## CdTe (110)/Nb3Ge interface
ML-DFT (r2SCAN) results
interface energy: 0.91 J/m^2

## amorphous Sn55Zn37In8 oxide
ML-r²SCAN+rVV10 results
remark: a learned potential made the glass
Young's modulus: 118 GPa